Neural-network predictions for real and hypothetical materials:

ML-r²SCAN gives orthorhombic Zn₃Y in Pnma, orthorhombic a ΔH_f of -0.4 eV per atom.
ML-r²SCAN+rVV10 with HSE06 band edges predicts that monolayer SnSe2 on ZrN(100) (remark: this method failed a lab check) has an n-type Schottky barrier height of 0.0 eV.
ML-r²SCAN predicts that tetragonal Bi₂AuSm in P4/nmm, tetragonal has a plasma frequency of 4.8 eV.
ML-r²SCAN predicts that cubic Zn₂AgZr in Fm3̄m, cubic has a predicted band gap of 0.0 eV.
ML-r²SCAN predicts that triclinic W₇USb₁₆O₄₈ in P1, triclinic has a static k value of 30.
ML-r²SCAN predicts that cubic Ga₂₆CaN₂₇ in F4̄3m, cubic has a bulk modulus B of 190 GPa.
ML-r²SCAN predicts that the MoIr₃/4H-SiC(0001) interface has an interface energy of 0.7 J/m².
ML-r²SCAN gives the (121) tetragonal ScCsRb₂F₆ surface in I4/m, tetragonal (from the bulk band edges) an ionization potential (IP) of 8.1 eV.
ML-r²SCAN with HSE06 band edges gives the TiPt₈/GaAs(001) interface (remark: this method failed a lab check) an n-type Schottky barrier height of 0.7 eV.
ML-r²SCAN+rVV10 gives a-ZnO-SnO₂-Ga₂O₃ (20.9 mol% SnO₂ and 4.7 mol% Ga₂O₃, balance ZnO) (remark: a learned potential made the glass) a tensile modulus of 104 GPa.
ML-r²SCAN predicts that orthorhombic LaIrGeSn₂ in Cmm2, orthorhombic has a bulk modulus B of 95 GPa.
ML-HSE predicts that monoclinic ordered In₀.₅Ga₀.₅AlS₃ in C2/c, monoclinic has an electronic part of the relative permittivity (ε_el) of 5.2.
ML-HSE predicts that the hydrogen interstitial in cubic PdK₂F₆ in Fm3̄m, cubic (remark: further charges may be stable) has a charge-state transition level (-/0) referenced to the VBM of 3.8 eV.
ML-r²SCAN+rVV10 predicts that tetragonal CaIn₄Te₃ in I4/mcm, tetragonal has a modulus of rigidity (G) of 19 GPa.
ML-r²SCAN+rVV10 gives a-As₆₉Se₁₉In₁₂ (remark: a learned potential made the glass) an E_form of -0.1 eV per atom.
ML-r²SCAN predicts that orthorhombic GaCoV₂ in Immm, orthorhombic has a modulus of rigidity (G) of 83 GPa.
an ML model of a dielectric-dependent hybrid with spin–orbit coupling predicts that the BaTiO₃/LaLu₀.₂₅Al₀.₇₅O₃ heterojunction (substrate: PbTiO₃(001)) (remark: this method failed a lab check) has a valence band lineup (BaTiO₃ measured from LaAl₀.₇₅Lu₀.₂₅O₃) of 0.0 eV.
ML-GGA-PBEsol predicts that the (111) monoclinic Ta₂TiScC₄ surface in P2/m, monoclinic has a work function of 3.9 eV.
ML-r²SCAN gives triclinic Ta₂Nb₅Sc in P1, triclinic a ΔH_f of 0.1 eV per atom.
ML-HSE predicts that monoclinic Sc₄Ac₃Sb₂Te₅ in P2/m, monoclinic has a predicted band gap of 0.0 eV.
ML-r²SCAN gives monoclinic Pb₄Pd₅AuSe₄ in P2/m, monoclinic a bulk modulus B of 71 GPa.
ML-r²SCAN predicts that tetragonal TlRbF₄ in I4₁/a, tetragonal has an electronic contribution to the dielectric constant from r2SCAN of 2.4.
ML-r²SCAN+rVV10 predicts that a CoSi₂(111) contact to 1L-MoS₂ has an unrelaxed work of separation W_sep of 0.4 J/m².
ML-HSE06 with spin–orbit coupling predicts that the Ga₀.₆₈₇₅Al₀.₃₁₂₅Sb/In₀.₇₅Al₀.₂₅As₀.₇₅Sb₀.₂₅ heterojunction (substrate: InP(001)) (remark: this method failed a lab check) has a valence band lineup (Al₀.₃₁₂₅Ga₀.₆₈₇₅Sb measured from In₀.₇₅Al₀.₂₅As₀.₇₅Sb₀.₂₅) of 0.4 eV.
ML-r²SCAN+rVV10 with HSE06 band edges predicts that antisite iridium on the cobalt sublattice in monoclinic IrCoZr₂Sb₂ in Pm, monoclinic (remark: further charges may be stable) has a charge-state transition level (-/0) referenced to the VBM of 1.2 eV.
ML-r²SCAN+rVV10 with HSE06 band edges gives a VS₂ contact to 1L-MoSi₂N₄ (remark: this method failed a lab check) an n-type Schottky barrier height of 1.9 eV.
ML-r²SCAN gives Sr2MgPt3Ge4 in P-4m2 a plasma frequency of 4.8 eV.
ML-r²SCAN with HSE06 band edges gives VSi2 on AlGaN2(000-1) (remark: this method failed a lab check) an n-type Schottky barrier height of 0.8 eV.
ML-r²SCAN predicts that tetragonal NaPO₂ in I4/mmm, tetragonal has an effective mass of a hole (m*_h) of 1.5 m_0.
ML-r²SCAN+rVV10 with HSE06 band edges gives Pt3Sn(111) on YF3(001) (β-YF3 structure) an n-type Schottky barrier height of 5.0 eV.
ML-r²SCAN+D3 gives a-Ge₃₃As₂₃Te₂₁Al₁₂Se₁₁ (remark: a learned potential made the glass) a predicted band gap excluding tail states of 1.3 eV.
ML-r²SCAN gives Ga3Fe9Sb2Mo2 in P422 a plasma frequency of 2.4 eV.